ML-r2SCAN+rVV10 gives the (101) surface of WF6 (space group Pnma) an IP of 10.27 eV.
an ML model of the study of a defect (r2SCAN, against HSE06's band edges) gives Se in an interstitial position in C5H8N12O5 (space group P-1) (remark: further charges may be stable) a formation energy of the defect with the Fermi level at mid-gap, under growth conditions that favour it of 2.69 eV.
ML-r2SCAN meta-GGA predicts that a dilute Ir dopant in Mo has a solution enthalpy referenced to the pure solute element of 0.34 eV.
ML-r2SCAN meta-GGA gives RuCuSb (space group P4/nmm) a plasma frequency ωp of 3.50 eV.
ML-r2SCAN+U gives F1 In2 O3 (space group Imma) (calculated at 300 K) a monoisotopic lattice thermal conductivity of 5.7 W/m-K.
ML-r2SCAN meta-GGA predicts that a-Si22Y11.9Mg2.2O64 (remark: a learned potential made the glass) has an estimated band gap including tail states of 4.68 eV.
ML-r2SCAN meta-GGA predicts that F6 In1 Tl3 (space group Fm-3m) has a me* of 0.68 m0.
ML-r2SCAN meta-GGA gives Pu1 Si2 (space group P6/mmm) a ΔHf of -0.56 eV atom⁻¹.
ML-r2SCAN meta-GGA gives YMoN3 (space group Pm) (remark: without LO-TO splitting) a highest optical phonon frequency at Γ of 924 cm^-1.
ML-r2SCAN+rVV10 gives 1L MoS2 supported on ZrTe2 an unrelaxed work of adhesion of 0.26 J m⁻².
ML-r2SCAN meta-GGA gives a neutral missing Ce atom in Ce2 Cs2 S6 Sn1 (space group C2/m) (Ce-rich limit) a formation energy of 7.30 eV.
ML-r2SCAN+U and HSE06 predicts that Al1 Ga1 Ni2 O5 (space group Pbam) has an electronic dielectric constant of 3.89.
ML-HSE06 hybrid DFT predicts that Gd1 H2 O2 Y1(100) surface (space group I-42d) (from the bulk band edges) has an IP of 5.84 eV.
ML-r2SCAN+rVV10 gives SrMoO4(001) with a CuPd(110) overlayer (remark: this method failed a lab check) a W_sep of 0.75 J m⁻².
ML-r2SCAN+rVV10 with HSE06 band edges gives Te2SO7(110) (Pmn21) with a Sn(110) (I41/amd) overlayer (remark: this method failed a lab check) a Schottky barrier to the conduction band of 2.04 eV.
ML-r2SCAN+rVV10 gives CdSnNiSb2 (space group Imma) a ΔHf of -0.04 eV atom⁻¹.
ML-r2SCAN meta-GGA gives Ba2 Cs1 Hf2 O12 Rb1 Ta2 (space group Amm2) an incompressibility of 99 GPa.
ML-r2SCAN on a learned potential's paths predicts that O migration by the vacancy mechanism in YVPbO6 (space group Aem2) (charge: -2, path: the easiest) has a migration energy barrier of 0.69 eV.
ML-r2SCAN meta-GGA predicts that Ag3 Ge2 (space group Imma) has a shear modulus μ of 19.6 GPa.
ML-r2SCAN meta-GGA predicts that Cu1 O14 Te2 Tm2 W2 (space group P-1) (remark: without LO-TO splitting) has a highest optical phonon frequency at Γ of 938 cm^-1.
ML-r2SCAN+rVV10 predicts that Cl5 Li3 Rb2 (space group C2/m) has an effective mass (holes) of 2.80 m0.
ML-r2SCAN+rVV10 predicts that a neutral missing In atom in Bi1 In1 S1 (space group P4/nmm) (In-rich limit) has a formation energy of 1.08 eV.
ML-r2SCAN with HSE06 band edges gives Br on O's site in Ho2(SO4)3 (space group P2/c) (in the growth that favours it most) (remark: further charges may be stable) a defect formation energy at mid-gap of 2.42 eV.
ML-RPBE predicts that the (001) surface of SrRh3Sb (space group I4mm) has a RPBE adsorption energy of C of 1.79 eV.